Properties predicted by machine learning (not first-principles results):

Calculations on substitutional Bi on the S site (Bi_S) in beta-lanthanum disulfide with ML-HSE06 (remark: further charges may be stable) yield a (+1/0) defect level above the top of the valence band of 0.53 eV. Calculations on substitutional Mn on the Ga site (Mn_Ga) in monoclinic CaGa₂O₄ (calcium gallate) in P2₁/c with ML-r2SCAN with HSE06 band edges (remark: further charges may be stable) yield a (+1/0) defect level above the top of the valence band of 2.52 eV. Calculations on Y on Mg's site in MgSiP2 in I-42d with ML-r2SCAN with HSE06 band edges (remark: further charges may be stable) yield a (+1/0) defect level above the top of the valence band of 1.92 eV. Calculations on substitutional S on the N site (S_N) in triclinic TiMg₄N₄ in P1̄ with ML-r2SCAN with HSE06 band edges (remark: further charges may be stable) yield a (+1/0) defect level above the top of the valence band of 2.69 eV. Calculations on the Ac self-interstitial (Acᵢ) in cubic UAcN₃ in Pm3̄m with ML-HSE06 (remark: further charges may be stable) yield a (+1/0) defect level above the top of the valence band of 1.70 eV. Calculations on Se on As's site in Ba2InAsO6 in Fm-3m with ML-r2SCAN with HSE06 band edges (remark: further charges may be stable) yield a (+1/0) defect level above the top of the valence band of 1.96 eV. With ML-HSE06, we obtain for substitutional W on the Ta site (W_Ta) in triclinic NiTa₂O₆ (nickel tantalate) in P1̄ (remark: further charges may be stable) a (+1/0) defect level above the top of the valence band of 3.31 eV. With ML-r²SCAN, we obtain for substitutional S on the P site (S_P) in cubic InP (indium(III) phosphide) in F4̄3m (remark: further charges may be stable) a (+1/0) defect level above the top of the valence band of 1.38 eV.